ML-r²SCAN+rVV10 gives ClFFr4I2 [P2/m, no. 10] a valence-band hole effective mass of 4 m_0.
ML-r²SCAN+U predicts that Sr3Ca2Ni10P10O40 [P212121] has a valence-band hole effective mass of 18 m_0.
ML-r²SCAN+rVV10 predicts that C12H12N2O3Se [Cm, no. 8] has a valence-band hole effective mass of 7 m_0.
ML-r²SCAN+rVV10 predicts that Cu2PaRbS4 [C2/m, no. 12] has a valence-band hole effective mass of 1.3 m_0.
ML-r²SCAN+rVV10 gives C24H30Br2N2O2 [P-1, no. 2] a valence-band hole effective mass of 9 m_0.
ML-r²SCAN+rVV10 gives Br12RhTb7 [R-3, no. 148] a valence-band hole effective mass of 1.7 m_0.
ML-r²SCAN+rVV10 predicts that CuMnNaS2 [P3m1, no. 156] has a valence-band hole effective mass of 1.3 m_0.
ML-r²SCAN+rVV10 predicts that PbYInBr6 [P-31c] has a valence-band hole effective mass of 0.9 m_0.
ML-r²SCAN+U predicts that LiO10V4 [Pmn2_1, no. 31] has a valence-band hole effective mass of 12 m_0.
ML-r²SCAN+rVV10 predicts that AgClKRbSe [P6_3mc, no. 186] has a valence-band hole effective mass of 1.0 m_0.
ML-r²SCAN gives HfK3La3O10Zr [P2_12_12_1, no. 19] a valence-band hole effective mass of 7 m_0.
ML-r²SCAN gives NaTmOsO6 [P312] a valence-band hole effective mass of 6 m_0.
ML-r²SCAN+rVV10 predicts that Be3Cl3PS2Si [Fmm2, no. 42] has a valence-band hole effective mass of 1.1 m_0.
ML-r²SCAN gives AgF4Li2 [P2_1/c, no. 14] a valence-band hole effective mass of 16 m_0.
ML-r²SCAN gives In2O7Ru2 [Fd-3m, no. 227] a valence-band hole effective mass of 2.3 m_0.
ML-r²SCAN predicts that AlSbTeZn [R3m, no. 160] has a valence-band hole effective mass of 0.4 m_0.